# Machine-learning estimates for materials that may not exist (not simulated directly)

The (0001) surface plane of zirconium ditelluride (ZrTe2) (R-3m, rhombohedral) was studied in ML-PBEsol, where its electron work function equals 5.0 eV.
The (1-20) surface of Ni2NbO5 (P-1) was studied in ML-r2SCAN+rVV10, where its IP equals 6.3 eV.
Within ML-r²SCAN, AlGaSb2 (001) covered by LaPd5 is found to have an interfacial energy of -0.6 J/m^2.
N on Se's site in MgZnOSe (R3m) (in the growth that favours it most) was studied in ML-r2SCAN+rVV10 with HSE06 band edges (remark: further charges may be stable), where its defect formation energy at mid-gap equals 1.9 eV.
Within ML-HSE06, the (210) surface plane of Ag1 Ca1 N1 (Pnma, orthorhombic) (from the bulk band edges) is found to have an IP of 4.0 eV.
An Al dopant on a Ge site (AlGe) in germanium diselenide (GeSe2) (Fdd2, orthorhombic) was studied in ML-r2SCAN+rVV10 with HSE06 band edges (remark: further charges may be stable), where its transition level ε(0/-) measured from the VBM equals 0.7 eV.
amorphous AlLaHfOx (Al:La:Hf = 40:31:29) was studied in ML-r2SCAN with HSE06's shift (remark: a learned potential made the glass; this method failed a lab check), where its predicted Tauc optical gap equals 5.7 eV.
Within ML-r²SCAN, Ge1 Pt2 Si1 (P21/m, monoclinic) is found to have a bulk modulus of 172 GPa.
Co1 In7 O28 V8 (P1, triclinic) was studied in ML-HSE06, where its predicted VBM–CBM gap equals 1.8 eV.
Within ML-HSE06, Sr3Ca2Y2PbO10 (P-1) is found to have an optical permittivity ε_opt of 3.7.
Within ML-r²SCAN, a ZrSi electrode on amorphous HfSiO4 (remark: a learned potential made the glass; this method failed a lab check) is found to have an effective metal work function of 3.9 eV.
Mg1 Pd5 Sc2 (P1, triclinic) was studied in ML-r²SCAN, where its G-modulus equals 40 GPa.